Machine-learning estimates, not calculations

{"formula": "alpha-BeO", "case": "Ga on Be's site next to Re on Be's site", "xc": "ML-HSE06", "remark": "shallow levels aren't counted", "thermodynamic charge transition level (+4/+3) from the valence band [eV]": 1.3}
{"formula": "2H-WS2", "sg": "P63/mmc", "case": "nearest-neighbour configuration of one Si atom in place of a host W atom and the Ni_i defect", "xc": "ML-HSE06", "remark": "shallow levels aren't counted", "ε(0/-1) − E_V [eV]": 0.56}
{"formula": "4H-SiC", "case": "P on Si's site next to Se on Si's site", "xc": "ML-HSE06", "remark": "shallow levels aren't counted", "transition level above valence band (+3/+2) [eV]": 1.3}
{"formula": "Si-I", "case": "Ag replacing a Si atom paired with Ag in place of one Si atom", "xc": "ML-predicted HSE06", "remark": "shallow levels aren't counted", "E(-1/-2) − E_VBM [eV]": 1.05}
{"formula": "zinc-blende GaAs", "case": "complex of substitutional arsenic on the gallium sublattice and a beryllium atom occupying a gallium site", "xc": "estimated HSE06", "remark": "shallow levels aren't counted", "0/-1 ionization level above the VBM [eV]": 1.09}
{"formula": "hafnon, HfSiO4", "case": "Ge at a Si site paired with a Ti atom occupying a Hf site", "xc": "ML-predicted HSE06", "remark": "shallow levels aren't counted", "transition level above valence band (+1/0) [eV]": 0.25}
{"formula": "diamond-cubic Ge", "sg": "Fd-3m", "case": "one F atom in an interstitial position next to Pt substituting for Ge", "xc": "surrogate HSE06", "remark": "shallow levels aren't counted", "0/-1 level relative to the VBM [eV]": 0.18}
{"formula": "HfZrO4", "sg": "Pc", "case": "Be substituting for Zr next to substitutional Ga on the Zr sublattice, an ordered alloy", "xc": "estimated HSE06", "remark": "shallow levels aren't counted", "transition level for 0/-1 relative to the VBM [eV]": 1.07}
{"formula": "h-BN", "sg": "P63/mmc", "case": "Sr at a site normally held by B directly beside the Zn_B substitutional defect", "xc": "ML-estimated HSE06", "remark": "shallow levels aren't counted", "ε(+2/+1) referenced to the valence band edge [eV]": 0.22}
{"formula": "β-Si3N4", "sg": "P63/m", "case": "Ti_Si-Zr_Si pair", "xc": "surrogate HSE06", "remark": "shallow levels aren't counted", "-2/-3 charge-state transition energy above the VBM [eV]": 5.52}
{"formula": "bixbyite Y2O3", "case": "first-neighbour pair formed by a vacancy left by a missing O atom and one Co atom in an interstitial position", "xc": "surrogate HSE06", "remark": "shallow levels aren't counted", "0/-1 level, VBM-referenced [eV]": 5.02}
{"formula": "bixbyite In2O3", "case": "Ga substituting for In adjacent to Te substituting for O", "xc": "ML-estimated HSE06", "remark": "shallow levels aren't counted", "thermodynamic charge transition level (+6/+4) from the valence band [eV]": 0.57}
{"formula": "β-Ga2O3", "case": "nearest-neighbor pair of Ta in place of one Ga atom and Cl at an O site", "xc": "ML-HSE06", "remark": "shallow levels aren't counted", "position of the +2/+1 level above the VBM [eV]": 3.21}
{"formula": "InGaZnO4", "sg": "P2/m", "case": "nearest-neighbour pair of a single Na atom replacing Zn and Zn substituting for Ga, an ordered alloy", "xc": "estimated HSE06", "remark": "shallow levels aren't counted", "ε(+1/0) − E_V [eV]": 0.17}
{"formula": "monoclinic HfO2", "case": "Ag at a site normally held by Hf and the B-on-Hf substitution side by side", "xc": "estimated HSE06", "remark": "shallow levels aren't counted", "transition level above valence band (+1/0) [eV]": 0.65}
{"formula": "wurtzite ZnO", "sg": "P63mc", "case": "Ag on Zn's site next to interstitial vanadium (V, which isn't a vacancy)", "xc": "ML-estimated HSE", "remark": "shallow levels aren't counted", "(+2/+1) double donor level above the valence band [eV]": 1.82}
{"formula": "rutile SnO2", "case": "Nb in place of one Sn atom paired with Se on the O site", "xc": "surrogate HSE06", "remark": "shallow levels aren't counted", "+5/+3 ionization level above the VBM [eV]": 0.34}
{"formula": "monoclinic ZrO2", "case": "F atom at an interstitial site beside a Si_O substitution", "xc": "surrogate HSE06", "remark": "shallow levels aren't counted", "energy of the 0/-1 transition above the valence band top [eV]": 3.25}
{"formula": "diamond (carbon)", "case": "substitutional Ge dopant next to an interstitial vanadium atom", "xc": "ML-estimated HSE06 hybrid DFT", "remark": "shallow levels aren't counted", "charge-state transition level (1+/0) referenced to the VBM [eV]": 3.42}
{"formula": "fluorite CeO2", "case": "selenium replacing an oxygen atom paired with the oxygen vacancy", "xc": "ML-estimated HSE06", "remark": "shallow levels aren't counted", "+6/+4 ionization level above the VBM [eV]": 0.62}
{"formula": "theta-Al2O3", "sg": "C2/m", "case": "Ti at an Al site paired with a Na_i interstitial", "xc": "ML-predicted HSE06", "remark": "shallow levels aren't counted", "energy of the +1/0 transition above the valence band top [eV]": 4.86}
{"formula": "sinoite (Si2N2O)", "case": "Fe on Si's site next to interstitial H", "xc": "surrogate HSE06", "remark": "shallow levels aren't counted", "transition level above valence band (+1/0) [eV]": 0.2}
{"formula": "alpha-quartz GeO2", "sg": "P3121", "case": "In on the Ge site next to Mg on the Ge site", "xc": "ML-estimated HSE06", "remark": "shallow levels aren't counted", "+1/0 level relative to the VBM [eV]": 0.92}
{"formula": "zinc-blende CdTe", "case": "manganese interstitial defect complexed with a vanadium interstitial defect", "xc": "ML-DFT-HSE06", "remark": "shallow levels aren't counted", "(+1/+2) defect level above the top of the valence band [eV]": 0.94}